| crystal | symmetry | system | method | remark | result |
|---|---|---|---|---|---|
| La–Al–O glass (26.8 at.% La, 13.2 at.% Al and 60 at.% O) | - | - | ML-r2SCAN+rVV10 | a learned potential made the glass | elastic modulus (E) 86 GPa |
| Cd2ZnTe3 | #9 | lithium substituting for zinc | ML-DFT-HSE06 | further charges may be stable | trap level Et − Ev (0/−) 0.0 eV |
| CdS0.8125Se0.1875/In0.6875Ga0.3125As0.1875Sb0.8125 on InP(001) | - | - | ML-HSE06 + spin-orbit coupling | this method failed a lab check | barrier height for electrons going from the first layer to the second layer 0.3 eV |
| La2Rh5PtB | P4/mmm | - | ML-DFT-r2SCAN | - | estimated E_gap 0.0 eV |
| Y2PtSe4 | #19 | (010) slab, from the bulk band edges | ML-r2SCAN+rVV10 | - | E_vac − E_VBM 5.7 eV |
| KTaO3/BiInO3 on PbHfO3(001) | - | - | an ML model of a dielectric-dependent hybrid + spin-orbit coupling | this method failed a lab check | barrier height for electrons going from the first layer to the second layer 0.5 eV |
| Pm-3n Nb3Pt(111) on I-42d CuGaSe2(110) | - | - | ML-r2SCAN+rVV10 | this method failed a lab check | interfacial work of separation 2.7 J/m² |
| Ga2SbP | Pna21 | C on P's site | ML-DD-RSH-CAM | further charges may be stable | trap level Et − Ev (0/−) 0.0 eV |
| amorphous Zn39Sb38P17Si6 oxide | - | - | ML-DFT-r2SCAN | a learned potential made the glass | static dielectric constant 12 |
| PaRu2In | #225 | (110) slab | ML-DFT-r2SCAN | - | surface energy 1.3 J/m² |
| amorphous Sn55Al25Zn20 oxide | - | - | ML-r2SCAN+rVV10 | a learned potential made the glass | formation energy -2.1 eV/atom |
| CsRb2PSe4 | #121 | (110) slab, from the bulk band edges | ML-DFT-r2SCAN | - | E_vac − E_VBM 3.7 eV |